Crystal  Functional  Remark  Result
amorphous Si48La29Y23 oxide  ML-r²SCAN  a learned potential made the glass  predicted gap with tail states 4.56 eV
glassy Te$_{85}$Ga$_{15}$  ML-HSE06  a learned potential made the glass  predicted gap without tail states 1.19 eV